Surrogate-model predictions

TaN(10-10) [P-6m2] on top of Pd4Se(100) by ML-estimated r²SCAN+rVV10 -> work of separation 2.13 J/m²
Hf3Si2(110) on top of AgScO2(0001) by ML-estimated r²SCAN+rVV10 (remark: this method failed a lab check: work of separation) -> work of separation 3.51 J/m²
CuInO2(01-12) on top of CuScS2(11-20) by ML-estimated r²SCAN+rVV10 -> work of separation 1.1 J/m²
TiSb2(101) on top of Ta3AlC2(0001) by ML-estimated r²SCAN+rVV10 -> work of separation 3.37 J/m²
Pb(110) on top of Ag(110) by ML-estimated r²SCAN+rVV10 -> work of separation 1.52 J/m²
CrO2(100) on top of RuO2(101) by ML-estimated r²SCAN+rVV10 -> work of separation 1.26 J/m²
P63/mmc C(0001) on Fm-3m Co(110) by ML-estimated r²SCAN+rVV10 -> work of separation 0.72 J/m²
P42/mnm MoO2(101) on Pm-3m TbMg(110) by ML-estimated r²SCAN+rVV10 -> work of separation 3.62 J/m²
ZrRu(100) on top of Nb2AlC(0001) by ML-estimated r²SCAN+rVV10 -> work of separation 5.43 J/m²
Pt2Si(112) on top of SrTl(111) by ML-estimated r²SCAN+rVV10 -> work of separation 2.24 J/m²
TiSi(110) covered by La(001) by ML-estimated r²SCAN+rVV10 (remark: this method has passed no lab check, and failed one on pairs that react) -> work of separation 2.33 J/m²
In(101) on top of PtAl(100) by ML-estimated r²SCAN+rVV10 -> work of separation 1.86 J/m²
ScPt3(110) on top of Sr2Ru3O10(10-1) by ML-estimated r²SCAN+rVV10 -> work of separation 3.69 J/m²
VH2(110) on top of hexagonal CdS(10-10) by ML-estimated r²SCAN+rVV10 (remark: this method failed a lab check: work of separation) -> work of separation 1.21 J/m²
TiRe(110) on top of Sc2Se3(001) by ML-estimated r²SCAN+rVV10 (remark: this method failed a lab check: work of separation) -> work of separation 2.03 J/m²
Zr2InN(10-10) on top of hexagonal Co(0001) by ML-estimated r²SCAN+rVV10 -> work of separation 2.26 J/m²